Ag12Na4PtZn10 (Pmma, no. 51) was studied in ML-r²SCAN, where its interband ε2 (1.5 eV) equals 15.4.
Within ML-r²SCAN, Hf2RhSi2 (P4/mbm, no. 127) is found to have a permittivity at 633 nm (ε1) of 11.8.
AuGa5 (Cmmm, no. 65) was studied in ML-r²SCAN, where its resistivity times mean free path along worst axis equals 9.1 ×10⁻¹⁶ Ω m².
Within ML-r²SCAN, GeN6Nb5 (Immm, no. 71) is found to have a sunlight absorbed by an opaque piece of 28.3 %.
BaCa3Ga2In2S10 (Cmc21, no. 36) was studied in ML-r2SCAN+rVV10 and r2SCAN, where its largest longitudinal e equals 0.36 C/m².
Ca2BaTe3 (P-3m1) was studied in ML-r²SCAN, where its r2SCAN gap without the coupling equals 1.73 eV.
melt-quenched amorphous SiO2-B2O3-Bi2O3 (22.3 mol% B2O3 and 12.8 mol% Bi2O3, balance SiO2) was studied in ML-r2SCAN+rVV10 (remark: a learned potential made the glass), where its mean coordination of the cations equals 3.83.
Within ML-r2SCAN+rVV10 shifted to the HSE06 gap, ClNO2Po10Sr12 (P-1, no. 2) is found to have a birefringence at long wavelengths of 0.085.